Neural-network predictions for possibly hypothetical materials

Cs2Cr13Ag6N5O36 (P-1) by ML-r2SCAN+U+rVV10 => B0 38.7 GPa
rhenium in copper at 750 K by ML-r2SCAN => free energy of grain boundary segregation -0.26 eV
InGa9GeTe5As8 (Imm2) by ML-HSE06 => predicted band-gap energy 0.78 eV
InGa3Sb4 (Pmn21), (In_Ga + Ga_In) defect complex, charge: 0 by ML-r2SCAN+rVV10 => antisite pair formation energy (nearby sites) -0.04 eV
CsSr2Ce3Er9Sn3Ru9 (R3m), (11-20) surface by ML-r2SCAN => surface energy σ 1.03 J/m^2
As (R-3m), isolated Mn solute atom by ML-r2SCAN+rVV10 => dissolution energy from the elemental solute 0.26 eV
CuBi2O4 (I-42d) by ML-r2SCAN, quasi-harmonic to first order => r2SCAN-calculated average linear thermal expansivity at T = 300 K 10.0 ppm/K
HgZn5O6 (C2/m), Zn and Hg on each other's sites, charge: 0 by ML-r2SCAN => antisite pair formation energy (nearby sites) -0.22 eV
InGaAs (In fraction 0.375)/GaAsP (P fraction 0.75) interface on a (001) In0.5Ga0.5As substrate by ML-HSE06 + SOC (remark: this method failed a lab check) => conduction band discontinuity ΔEc (positive if higher in GaAs0.25P0.75) 0.39 eV
AgCa on amorphous SiO2 by ML-r2SCAN (remark: a learned potential made the glass) => unrelaxed work of separation 2.21 J/m^2
Tb2Ti3Ge4 (Pnma), Ti migration by the vacancy mechanism, path: the easiest by ML-r2SCAN on a learned potential's paths => Em 1.83 eV
MnSe3Zn5 (P63/mcm) by ML-r2SCAN => E_form -0.42 eV atom⁻¹